Machine-learning estimates, not calculations

## film of TiAl3-type NbGa3(001) on cubic LaRh2(110)
surrogate r2SCAN+rVV10 results
work of separation: 3.2 J/m²

## film of trigonal Co2AlSi2(11-20) on α-Al(100)
surrogate r2SCAN+rVV10 results
work of separation: 2.8 J/m²

## film of cubic YH2(110) on tetragonal CuGaS2(110)
surrogate r2SCAN+rVV10 results
remark: this method failed a lab check: work of separation
work of separation: 1.8 J/m²

## Ag(001) on NbO(110) (niobium monoxide structure)
surrogate r2SCAN+rVV10 results
remark: this method has passed no lab check, and failed one on pairs that react
work of separation: 2 J/m²

## film of rhombohedral NaNO3(11-20) on orthorhombic Ag2SeO4(001)
surrogate r2SCAN+rVV10 results
work of separation: 0.5 J/m²

## P6/mmm YSi2(10-10) on Pnma Cr3C2(100)
surrogate r2SCAN+rVV10 results
work of separation: 3.8 J/m²

## Cu(001)/FeB-type HfSi(210) interface
surrogate r2SCAN+rVV10 results
remark: this method has passed no lab check, and failed one on pairs that react
work of separation: 3.2 J/m²

## film of M'-type GdTaO4(001) on cubic TiNiSn(100)
surrogate r2SCAN+rVV10 results
work of separation: 1.3 J/m²

## Pm-3m AuZn(111) on Pm-3m Ba3SnO(111)
surrogate r2SCAN+rVV10 results
work of separation: 2.2 J/m²

## film of rhombohedral NaYS2(0001) on hexagonal ScAl3C3(0001)
surrogate r2SCAN+rVV10 results
work of separation: 1.9 J/m²

## C2/m Ni3Sn4(001) on Pna21 ZnCl2(010)
surrogate r2SCAN+rVV10 results
remark: this method failed a lab check: work of separation
work of separation: 0.7 J/m²

## film of trigonal Zr5Te6(10-11) on stannite-type Cu2CdGeTe4(001)
surrogate r2SCAN+rVV10 results
remark: this method failed a lab check: work of separation
work of separation: 0.6 J/m²

## film of rhombohedral CaSnF6(11-20) on rhombohedral CaPdF6(01-12)
surrogate r2SCAN+rVV10 results
work of separation: 0.6 J/m²

## film of hexagonal Sc5Si3(10-10) on FeB-type TiB(101)
surrogate r2SCAN+rVV10 results
work of separation: 4.3 J/m²

## film of FeB-type ZrGe(010) on cubic CoSi(100)
surrogate r2SCAN+rVV10 results
work of separation: 2.9 J/m²

## film of orthorhombic YSi(111) on tetragonal ZrAl3(001)
surrogate r2SCAN+rVV10 results
work of separation: 2.2 J/m²

## P-62m Pt2Ge(10-10) on P63/mmc Hf2S(0001)
surrogate r2SCAN+rVV10 results
work of separation: 4.9 J/m²

## film of body-centered cubic V(110) on tetragonal BaMoO4(112)
surrogate r2SCAN+rVV10 results
remark: this method failed a lab check: work of separation
work of separation: 2.2 J/m²

## film of cubic TiRu(100) on antiperovskite Ti3AlC(100)
surrogate r2SCAN+rVV10 results
work of separation: 6.4 J/m²

## Ag(111)/lithiophosphate-type Li3PO4(110) interface
surrogate r2SCAN+rVV10 results
remark: this method failed a lab check: a work of adhesion's change between two substrates
work of separation: 0.5 J/m²

## R-3c Ni3C(01-12) on Im-3m Na(111)
surrogate r2SCAN+rVV10 results
work of separation: 1.7 J/m²

## P63/mmc NiAs(10-11) on Pm-3m TbZn(110)
surrogate r2SCAN+rVV10 results
work of separation: 2.9 J/m²

## Pm-3m ScPd3(110) on I-42d ZnSiAs2(101)
surrogate r2SCAN+rVV10 results
remark: this method failed a lab check: work of separation
work of separation: 2.1 J/m²

## P63/mmc PdTe(0001) on Pm-3m LaPd3(100)
surrogate r2SCAN+rVV10 results
work of separation: 2.5 J/m²